Q: What does ML-r2SCAN give for LiBa$_4$W$_2$N$_7$ [P2/c]?
A: The elastic tensor component C$_{13}$ is 48 GPa.

Task: estimate the ML-r2SCAN result for Ti5Fe4Hg2 [I4/mmm].
Answer: elastic tensor component C$_{13}$ 70 GPa

Q: What does ML-r2SCAN give for lithium scandate [I4$_1$/amd]?
A: The elastic tensor component C$_{13}$ is 73 GPa.

Q: What does ML-r2SCAN give for Ni$_3$Hf [I4/mmm]?
A: The elastic tensor component C$_{13}$ is 162 GPa.